A fitted model's guesses for real and hypothetical materials.

ML-r2SCAN gives amorphous HfO2 with a crystalline HfTiC2 overlayer (remark: a learned potential made the glass; this method failed a lab check) an EWF of 4.69 eV.

ML-r2SCAN predicts that crystalline W3YC4 on amorphous Al2O3 (remark: a learned potential made the glass; this method failed a lab check) has an EWF of 3.85 eV.

ML-r2SCAN predicts that amorphous HfSiO4 with an OsRu overlayer (remark: a learned potential made the glass; this method failed a lab check) has an EWF of 4.67 eV.

ML-r2SCAN gives amorphous HfSiO4 with a crystalline Pd3Mo overlayer (remark: a learned potential made the glass; this method failed a lab check) an EWF of 4.85 eV.

ML-r2SCAN gives crystalline MoZrC2 on amorphous SiO2 (remark: a learned potential made the glass; this method failed a lab check) an EWF of 3.94 eV.

ML-r2SCAN predicts that amorphous ZrO2 with a BaTc overlayer (remark: a learned potential made the glass; this method failed a lab check) has an EWF of 3.54 eV.

ML-r2SCAN gives amorphous ZrO2 with a crystalline V3AlN4 overlayer (remark: a learned potential made the glass; this method failed a lab check) an EWF of 3.71 eV.

ML-r2SCAN gives amorphous HfO2 with a crystalline BaWC2 overlayer (remark: a learned potential made the glass; this method failed a lab check) an EWF of 3.56 eV.

ML-r2SCAN gives amorphous SiO2 with a Co3Mo overlayer (remark: a learned potential made the glass; this method failed a lab check) an EWF of 4.23 eV.

ML-r2SCAN gives amorphous ZrO2 with a crystalline Ta3MoN4 overlayer (remark: a learned potential made the glass; this method failed a lab check) an EWF of 4.44 eV.

ML-r2SCAN gives amorphous HfO2 with a FeCr overlayer (remark: a learned potential made the glass; this method failed a lab check) an EWF of 4.02 eV.

ML-r2SCAN predicts that amorphous SiO2 with a Nb3Mo overlayer (remark: a learned potential made the glass; this method failed a lab check) has an EWF of 3.95 eV.

ML-r2SCAN predicts that amorphous SiO2 with a crystalline Nb3Os overlayer (remark: a learned potential made the glass; this method failed a lab check) has an EWF of 4.07 eV.

ML-r2SCAN gives crystalline RuWC2 on amorphous HfO2 with 7 O/nm² between them (remark: a learned potential made the glass; this method failed a lab check) an EWF of 4.63 eV.

ML-r2SCAN predicts that amorphous Al2O3 with a crystalline La overlayer (remark: a learned potential made the glass; this method failed a lab check) has an EWF of 3.40 eV.

ML-r2SCAN predicts that crystalline Si3Pt on amorphous ZrO2 (remark: a learned potential made the glass; this method failed a lab check) has an EWF of 3.83 eV.

ML-r2SCAN gives amorphous ZrO2 with a NbZr overlayer (remark: a learned potential made the glass; this method failed a lab check) an EWF of 3.78 eV.

ML-r2SCAN gives amorphous Al2O3 with a Co3Cd overlayer, interfacial oxygen 4.5 nm⁻² (remark: a learned potential made the glass; this method failed a lab check) an EWF of 4.88 eV.

ML-r2SCAN predicts that amorphous ZrO2 with a SrV overlayer (remark: a learned potential made the glass; this method failed a lab check) has an EWF of 3.55 eV.

ML-r2SCAN gives amorphous Al2O3 with a crystalline Ti3AlN4 overlayer (remark: a learned potential made the glass; this method failed a lab check) an EWF of 3.26 eV.

ML-r2SCAN predicts that amorphous Al2O3 with a NbCo3 overlayer (remark: a learned potential made the glass; this method failed a lab check) has an EWF of 4.20 eV.

ML-r2SCAN predicts that amorphous Al2O3 with a crystalline AgCd overlayer (remark: a learned potential made the glass; this method failed a lab check) has an EWF of 4.18 eV.

ML-r2SCAN gives amorphous HfSiO4 with a crystalline MoBi overlayer (remark: a learned potential made the glass; this method failed a lab check) an EWF of 4.32 eV.

ML-r2SCAN gives amorphous ZrO2 with a crystalline Al3TcN4 overlayer, interfacial oxygen 7 nm⁻² (remark: a learned potential made the glass; this method failed a lab check) an EWF of 4.61 eV.